Properties predicted by machine learning for materials that may not exist (not first-principles results).

CaGaC$_{2}$ (Cc, monoclinic); ML-DFT (r2SCAN) (remark: without LO-TO splitting); maximum zone-center phonon frequency (no LO-TO splitting) 1652 cm-1
MgGdCrO$_{4}$ (P2$_{1}$2$_{1}$2, orthorhombic); ML-r²SCAN+U (remark: without LO-TO splitting); maximum zone-center phonon frequency (no LO-TO splitting) 705 cm-1
Rb$_{3}$Ca$_{2}$NbCrN$_{6}$ (Cc, monoclinic); ML-DFT (r2SCAN) (remark: without LO-TO splitting); maximum zone-center phonon frequency (no LO-TO splitting) 920 cm-1
Ca$_{6}$Pd$_{7}$Cu$_{16}$ (Fm$\bar{3}$m, cubic); ML-DFT (r2SCAN) (remark: without LO-TO splitting); maximum zone-center phonon frequency (no LO-TO splitting) 256 cm-1
ZrNb$_{3}$C$_{4}$ (Cmmm, orthorhombic); ML-DFT (r2SCAN) (remark: without LO-TO splitting); maximum zone-center phonon frequency (no LO-TO splitting) 690 cm-1
K$_{2}$SeCl$_{4}$ (P4/mmm, tetragonal); ML-HSEsol (remark: without LO-TO splitting); maximum zone-center phonon frequency (no LO-TO splitting) 294 cm-1
Zn$_{2}$Ge$_{2}$As$_{3}$P (C2/c, monoclinic); ML-DFT (r2SCAN) (remark: without LO-TO splitting); maximum zone-center phonon frequency (no LO-TO splitting) 356 cm-1
HfW$_{4}$Te$_{8}$ (F$\bar{4}$3m, cubic); ML-r²SCAN+rVV10 (remark: without LO-TO splitting); maximum zone-center phonon frequency (no LO-TO splitting) 231 cm-1
Ga$_{2}$GeS (Pna2$_{1}$, orthorhombic); ML-DFT (r2SCAN) (remark: without LO-TO splitting); maximum zone-center phonon frequency (no LO-TO splitting) 331 cm-1
copper(II) hexafluorotitanate (CuTiF$_{6}$) (R$\bar{3}$, rhombohedral); ML-DFT (r2SCAN) (remark: without LO-TO splitting); maximum zone-center phonon frequency (no LO-TO splitting) 636 cm-1
GdYTl2V2Cl12 (Cc); ML-r²SCAN+U+rVV10 (remark: without LO-TO splitting); maximum zone-center phonon frequency (no LO-TO splitting) 329 cm-1
beryllium selenide (BeSe) (Pna2$_{1}$, orthorhombic); ML-HSEsol (remark: without LO-TO splitting); maximum zone-center phonon frequency (no LO-TO splitting) 594 cm-1
CeYO$_{2}$Te (P2$_{1}$/m, monoclinic); ML-DFT (r2SCAN) (remark: without LO-TO splitting); maximum zone-center phonon frequency (no LO-TO splitting) 501 cm-1
Sr$_{16}$Ni$_{15}$IrO$_{48}$ (P$\bar{1}$, triclinic); ML-r²SCAN+U (remark: without LO-TO splitting); maximum zone-center phonon frequency (no LO-TO splitting) 722 cm-1
sodium bismuth sulfide (NaBiS$_{2}$) (Pnma, orthorhombic); ML-DFT (r2SCAN) (remark: without LO-TO splitting); maximum zone-center phonon frequency (no LO-TO splitting) 306 cm-1
Sm$_{4}$Bi$_{3}$S$_{5}$IO$_{6}$ (Amm2, orthorhombic); ML-DFT (r2SCAN) (remark: without LO-TO splitting); maximum zone-center phonon frequency (no LO-TO splitting) 560 cm-1